Estimates for ideal, clean interfaces

- Fm-3m Pt(110) on Fm-3m TbTe(100): ML-r2SCAN+rVV10 work of separation W$_{sep}$ 3.15 J m⁻²
- InP (110)/BeS (110) junction: ML-r2SCAN+rVV10 work of separation W$_{sep}$ 0.29 J m⁻²